Surrogate-model predictions

{"compound": "cubic ZrRu (110) on top of tetragonal Ti5Se4 (100)", "method": "surrogate r²SCAN+rVV10", "separation work [J/m²]": 1.83}
{"compound": "hexagonal Ti (10-11) on top of monoclinic TaAs2 (20-1)", "method": "surrogate r²SCAN+rVV10", "separation work [J/m²]": 4.56}
{"compound": "B2 PrMg (100) on top of orthorhombic LaRh (010)", "method": "surrogate r²SCAN+rVV10", "separation work [J/m²]": 1.66}
{"compound": "P-421c Pd4Se(001) on Im-3m Nb(110)", "method": "surrogate r²SCAN+rVV10", "separation work [J/m²]": 4.5}
{"compound": "orthorhombic CoB (110) on top of cubic CdS (100)", "method": "surrogate r²SCAN+rVV10", "remark": "this method failed a lab check: work of separation", "separation work [J/m²]": 2.14}
{"compound": "R-3m Sr3P2O8(01-12) on I4/mmm Ca4P2O(001)", "method": "surrogate r²SCAN+rVV10", "separation work [J/m²]": 0.89}
{"compound": "orthorhombic ScSi (010) on top of tetragonal PtS (112)", "method": "surrogate r²SCAN+rVV10", "remark": "this method failed a lab check: work of separation", "separation work [J/m²]": 2.91}
{"compound": "γ-Li3PO4 (100) on top of orthorhombic RuP2 (010)", "method": "surrogate r²SCAN+rVV10", "separation work [J/m²]": 0.77}